These calculated values have been blurred a little, so none is exact.

Modelling Sb for Si in plane 4 (site 1, with 4 Si as neighbours) at a contact of amorphous Ni0.50Si0.50 on Si, sample 1 with approximate r2SCAN (VASP, relaxed, k points: 4, spin orbit: False), one finds that the energy change on segregation from the bulk is -0.3 eV.
For Al on Zr's site next to La on Zr's site in HfZrO4 (Pc, an ordered alloy), the complex binding energy (Fermi energy at the conduction band edge, energy released on pairing) at the approximate HSE06 level of theory is 0.22 eV.
We consider a P_C-Si_C pair in diamond (C) (remark: the host may rearrange around P_C–Si_C(-3)), for which the approximate HSE06 metastable charge-state transition level (-3/-2) referenced to the VBM is 5.28 eV.
According to approximate r²SCAN, the metastable charge-state transition level (-3/-2) referenced to the VBM for a B_Al-V_N pair in wurtzite AlN (remark: B_Al–v_N(-3) can rearrange into a lower defect; B_Al–v_N can rearrange into a lower defect) equals 5.0 eV.
For the site energy when replacing gallium in the second atomic layer of Al0.25Ga0.75N, with the main interface site taken as zero for a substitutional Sc impurity (Al or Ga site) at the Al0.25Ga0.75N/GaN(0001) interface (2.85×10¹⁴ cm⁻²), the approximate r²SCAN value is 0.0 eV.
With approximate r²SCAN, the E_mig for 3D diffusion for Mg migration by the vacancy mechanism in W (Im-3m, bcc, on W's site, paired with a vacancy of W) is about 1.84 eV.
As for a K2O(111)/SnS(100) heterostructure, the conduction-band edge of K2O above that of SnS with approximate r2SCAN+rVV10 with HSE06 band edges comes out at 2.90 eV.
Modelling an Al_Si-Si_N pair in beta-Si3N4 (remark: Al_Si–Si_N(+4) may not be converged) with approximate HSE06, one finds that the metastable charge-state transition level (+3/+4) under the CBM is 5.81 eV.
Note on wide sample 6 of the contact of amorphous Ti0.50Si0.50 on silicon with Si replaced by Al at plane 2, site 3 (4 Si neighbours): energy change on segregation from the bulk with approximate r2SCAN (VASP, relaxed) is -1.28 eV.
For Os-doped Ag at 450 K, the ΔG_seg (bulk → GB) at the approximate r²SCAN level of theory is about 0.0 eV.
Property: conduction-band edge of SnS2 above that of In2Se3-oct; system: a SnS2/In2Se3-oct heterobilayer; approximate r2SCAN+rVV10 with HSE06 band edges value: about 0.4 eV.
With approximate r2SCAN+rVV10 with HSE06 band edges, the valence-band edge of HgCdTe2 above that of ScAuSn for a HgCdTe2(001) [zincblende (100)]/ScAuSn(100) heterostructure is about -0.96 eV.
With the approximate HSE06 functional, the metastable charge-state transition level (+2/+3) under the CBM for a B_C-Mg_Si pair in 4H-SiC (remark: B_C–Mg_Si(+3) can rearrange into a lower defect; B_C–Mg_Si can rearrange into a lower defect) works out to about 1.9 eV.
When the a-ZrO2/W3Cd interface (remark: a learned potential made the glass) is treated with approximate r²SCAN, the work per unit area to separate the interface without relaxation is 1.63 J m⁻².
Evaluating the complex binding energy (neutral defects, energy released on pairing) for a La_Hf-Sr_Hf pair in monoclinic HfZrO4 (Pc, ordered arrangement of the alloy atoms) with approximate HSE06 gives about 0.68 eV.
